Rough figures, taken from calculations and perturbed at random

We ran approximate HSE06 on a tin–vacancy defect pair (Sn_Ga–V_O) in monoclinic IGZO (InGaZnO₄) [P2/m] (atomically ordered alloy) and found that its association energy for Sn_Ga• + V_O× → (Sn_Ga-V_O)• (positive = bound) is 1.3 eV.
When a fluorine–gallium defect pair (F_O–Ga_Zn) in wurtzite zinc oxide [P6₃mc] is calculated with approximate HSE06, the association energy for neutral defects (positive = bound) is -0.79 eV.
When a lanthanum–tantalum defect pair (La_Zr–Ta_Hf) in monoclinic HZO (HfZrO₄) [Pc] (atomically ordered alloy) is calculated with approximate HSE06 (remark: the host may rearrange around La_Zr–Ta_Hf(+2); the host may rearrange around La_Zr(+1)), the association energy for La_Zr• + Ta_Hf• → (La_Zr-Ta_Hf)•• (positive = bound) is 0.31 eV.
We ran approximate HSE06 on a carbon–fluorine defect pair (C_O–Fᵢ) in monoclinic hafnium oxide (remark: C_O–F_i can rearrange into a lower defect; F_i can rearrange into a lower defect) and found that its association energy for n-type limit, EF = Ec (positive = bound) is -0.17 eV.
We ran approximate HSE06 on Mo on In's site next to Sn on In's site in bixbyite In2O3 [Ia-3] and found that its association energy for neutral defects (positive = bound) is -0.13 eV.
We ran approximate HSE06 on a tin–copper defect pair (Sn_Si–Cuᵢ) in diamond cubic silicon [Fd3̄m] and found that its association energy for Sn_Si× + Cuᵢ• → (Sn_Si-Cuᵢ)• (positive = bound) is 0.03 eV.
We ran approximate HSE06 on a lanthanum–strontium defect pair (La_Zr–Sr_Zr) in monoclinic zirconia [P2₁/c] and found that its association energy for La_Zr′ + Sr_Zr′′ → (La_Zr-Sr_Zr)′′′ (positive = bound) is -0.07 eV.
We ran approximate HSE06 on a fluorine–titanium defect pair (F_O–Ti_Mg) in rocksalt magnesium oxide and found that its association energy for F_O• + Ti_Mg•• → (F_O-Ti_Mg)••• (positive = bound) is -1.47 eV.
When a germanium–vacancy defect pair (Ge_Si–V_Si) in alpha-quartz silica is calculated with approximate HSE06 (remark: a lower state of Ge_Si–v_Si(+1) may be missing; Ge_Si–v_Si can rearrange into a lower defect), the association energy for Ge_Si× + V_Si× + h⁺ → (Ge_Si-V_Si)• (positive = bound) is 1.9 eV.
When a chlorine–phosphorus defect pair (Cl_C–P_C) in 4H-silicon carbide [P6₃mc] is calculated with approximate HSE06, the association energy for EF = Ev + Eg/2 (positive = bound) is -1.35 eV.